Estimated by a model fitted to DFT

## P-421c Pd4S(110) on Cmc21 Gd3GaO6(110)
ML-r2SCAN+rVV10 results
remark: this method failed a lab check: work of separation
work of separation: 1.9 J m-2

## F-43m AlSb(110) on Pnnm RuAs2(001)
ML-r2SCAN+rVV10 results
work of separation: 1.45 J m-2

## Mo(110)/CaTiO3(100) (orthorhombic perovskite type) stack
ML-r2SCAN+rVV10 results
remark: this method failed a lab check: a work of adhesion's change between two substrates
work of separation: 1.96 J m-2

## cubic Co2MnSi(111) on hexagonal Mo2GaC(0001)
ML-r2SCAN+rVV10 results
work of separation: 4.98 J m-2